According to ML-r2SCAN+rVV10, amorphous Si57Sr24Al12Ge7 oxide (remark: a learned potential made the glass) has a Young's modulus of 66 GPa.

At the ML-r2SCAN, quasi-harmonic to first order level, Hf6Fe16Ga7 (I4/mmm) shows a mean linear thermal expansion at 300 K by r2SCAN of 9.2 10⁻⁶/K.

At the ML-r2SCANh level, triclinic Sr$_{3}$TmLuO$_{6}$ (P-1) (remark: without LO-TO splitting) shows a highest zone-center phonon frequency of 589 cm⁻¹.

At the ML-HSE06 level, rhombohedral Sr$_{6}$YGa(BO$_{3}$)$_{6}$ (R-3) shows an electronic permittivity of 2.97.

At the ML-r2SCAN+rVV10 level, tetragonal ordered CuIn$_{0.5}$Ga$_{0.5}$S$_{2}$ (I-42m) shows a bulk modulus of 83 GPa.

According to ML-r²SCAN, Ca5PtSi2 (I4/mcm) has a shear modulus of 23.0 GPa.

According to ML-r2SCAN+rVV10, monoclinic LiCd$_{2}$InSb$_{4}$ (Pc) has a bulk modulus of 41.9 GPa.

According to ML-r²SCAN, neutral V$_{\mathrm{N}}$ in rhombohedral SrScZr$_{2}$N$_{4}$ (R-3m) (N-rich limit) has a formation energy of 3.96 eV.